Machine-learning estimates, not calculations

crystal & space group & system & theory & remark & result \\
\hline
cubic Y2O3 & Ia-3 & nearest-neighbor pair of Ti in place of one Y atom and a Be atom occupying an Y site & ML-HSE06 & shallow levels aren't counted & +1/0 charge-state transition energy above the VBM 1.08 eV \\
HfZrO4 & Pc & Mg in place of one Zr atom next to Ta on the Zr site, an ordered alloy & ML-HSE06 & shallow levels aren't counted & ε(+2/+1) referenced to the valence band edge 0.63 eV \\
α-Al2O3 & - & silicon at an oxygen site paired with a Sn_Al substitution & ML-HSE06 & shallow levels aren't counted & transition level above valence band (-1/-3) 6.89 eV \\
wurtzite GaN & - & Zr-on-Ga substitution immediately neighbouring the K_i defect & surrogate HSE06 & shallow levels aren't counted & ε(+2/0) − E_V 3.19 eV \\
monoclinic Ga2O3 & - & W on the Ga site beside S substituting for O & ML-estimated HSE06 & shallow levels aren't counted & transition level for +3/+2 relative to the VBM 1.85 eV \\
2H-WSe2 & P63/mmc & 1NN complex of In occupying one W site with one S atom in place of a host Se atom & ML-HSE06 & shallow levels aren't counted & -1/-2 ionization level above the VBM 0.62 eV \\
wurtzite ZnO & - & interstitial Cr atom adjacent to B on the Zn sublattice & estimated HSE06 & shallow levels aren't counted & transition level above valence band (+4/+3) 0.23 eV \\
4H-SiC & - & B on the Si sublattice directly beside one Cd atom in place of a host Si atom & ML-HSE06 & shallow levels aren't counted & transition level above valence band (+1/0) 0.1 eV \\
monoclinic ZrO2 & P21/c & nearest-neighbor pair of a vacancy on the Zr site and Sc at a Zr site & surrogate HSE06 & shallow levels aren't counted & transition level above valence band (-1/-2) 2.14 eV \\
InGaZnO4 & P2/m & nearest-neighbor pair of an extra, interstitial Mn atom and Hf in place of one In atom, an ordered alloy & ML-estimated HSE06 & shallow levels aren't counted & thermodynamic charge transition level (+2/+1) from the valence band 2.43 eV \\
rutile GeO2 & - & interstitial Co atom in the first coordination shell of Be substituting for Ge & surrogate HSE06 & shallow levels aren't counted & transition level above valence band (+3/+2) 0.09 eV \\
α-quartz SiO2 & - & nearest-neighbor pair of a S atom occupying an O site and Be substituting for Si & ML-estimated HSE06 & shallow levels aren't counted & location of ε(-1/-2) above the valence band edge 4.65 eV \\
β-Si3N4 & - & silicon vacancy beside a B_Si substitution & estimated HSE06 & shallow levels aren't counted & thermodynamic charge transition level (-4/-5) from the valence band 4.08 eV \\
zinc-blende GaAs & - & nearest-neighbour pair of Ga substituting for As and interstitial F & ML-predicted HSE06 & shallow levels aren't counted & thermodynamic charge transition level (-1/-2) from the valence band 1.13 eV \\
diamond cubic Si & - & complex of Ni substituting for Si and a Li_i interstitial & ML-HSE06 & shallow levels aren't counted & +1/0 charge-state transition energy above the VBM 0.43 eV \\
monoclinic HfO2 & P21/c & niobium atom occupying a hafnium site paired with niobium substituting for hafnium & estimated HSE06 & shallow levels aren't counted & (+2/+1) level measured from the valence band maximum 3.51 eV \\